# Values estimated by a neural network for materials that may not exist

compound; space group; case; theory; remark; result
rhombohedral Ba7Zr(BO3)6; No. 148; silver atom occupying a zirconium lattice site (Ag_Zr), optimal growth conditions for forming the defect; ML-r²SCAN with HSE06 band edges; further charges may be stable; E_form (E_F at midgap) -0.50 eV
hexagonal BiTa7O19; No. 188; interstitial sodium (Na_i), optimal growth conditions for forming the defect; ML-r²SCAN with HSE06 band edges; further charges may be stable; E_form (E_F at midgap) -0.34 eV
Mg3InN3; P63/mmc; Al on Mg's site, in the growth that favours it most; ML-r²SCAN with HSE06 band edges; further charges may be stable; E_form (E_F at midgap) -0.44 eV
monoclinic InGa10Sb3P8; No. 7; phosphorus antisite on the gallium site (P_Ga), optimal growth conditions for forming the defect; ML-r²SCAN with HSE06 band edges; further charges may be stable; E_form (E_F at midgap) 2.33 eV
monoclinic Cu2GaAlSe2S2; No. 5; manganese atom occupying a copper lattice site (Mn_Cu), optimal growth conditions for forming the defect; ML-r²SCAN with HSE06 band edges; further charges may be stable; E_form (E_F at midgap) 0.39 eV
hexagonal LaZn3As3; No. 176; vacant lanthanum site (Va_La), optimal growth conditions for forming the defect; ML-r²SCAN+rVV10 with HSE06 band edges; further charges may be stable; E_form (E_F at midgap) 1.45 eV
monoclinic Cu2CdSnSe3S; No. 8; phosphorus atom occupying a sulfur lattice site (P_S), optimal growth conditions for forming the defect; ML-r²SCAN with HSE06 band edges; further charges may be stable; E_form (E_F at midgap) 1.22 eV
Cd4TeSe3; R3m; I on Te's site, in the growth that favours it most; ML-r²SCAN+rVV10 with HSE06 band edges; further charges may be stable; E_form (E_F at midgap) -0.08 eV
In3GaO6; Ia-3; interstitial Pd; an ML model of the study of a defect (r²SCAN, against HSE06's band edges); further charges may be stable; formation energy of the defect with the Fermi level at mid-gap, under growth conditions that favour it 2.06 eV
tetragonal CdMnGa4Se8; No. 81; vacant gallium site (Va_Ga), optimal growth conditions for forming the defect; ML-r²SCAN with HSE06 band edges; further charges may be stable; E_form (E_F at midgap) 1.91 eV
cubic Mg3ZnS4; No. 215; interstitial hydrogen (H_i), optimal growth conditions for forming the defect; ML-r²SCAN with HSE06 band edges; further charges may be stable; E_form (E_F at midgap) 1.79 eV
cubic ZnRh2O4 (zinc rhodium oxide); No. 227; chlorine atom occupying an oxygen lattice site (Cl_O), optimal growth conditions for forming the defect; ML-r²SCAN with HSE06 band edges; further charges may be stable; E_form (E_F at midgap) 2.11 eV